formula & theory & remark & Schottky barrier height for electrons [eV] \\
\hline
AlN (10-10)–ZrRh3 interface & ML-r2SCAN with HSE06 band edges & this method failed a lab check & 2.94 \\